Estimates, from a fitted model

For each compound: ML-estimated lattice parameter a [ångströms]; ML-estimated Debye temperature θ_D [K]; ML-estimated formation enthalpy [eV/atom]
P63/mmc EuSnNi is 4.84 206 -0.56
hexagonal scandium germanide (Sc5Ge3) (P63/mcm) is 8.0 425 -0.96
cubic MnCoSi0.04Ge0.96Rh (F-43m) is 5.96 362 -0.41
hexagonal WSeO (P63/mmc) is 3.23 274 -1.27
R-3m NdAgO2 is 3.67 255 -2.37
hexagonal Na-Zn-Sn compound Na2ZnSn (P63/mmc) is 4.71 235 -0.21
R-3 Pr3SiSe2P3 is 8.2 283 -1.55
tetragonal Ni2Cu3Cl2O4 (I4/mmm) is 4.92 299 -0.97